1. GeSnO3(11-20) surface (R-3): ML-DFT-r2SCAN ionization potential 5.93 eV
2. chromium zirconium oxide CrZrO4 (P4_2/mbc), (0 0 1)-oriented surface: ML-RPBE ΔE_ads(OOH) at the RPBE level 4.18 eV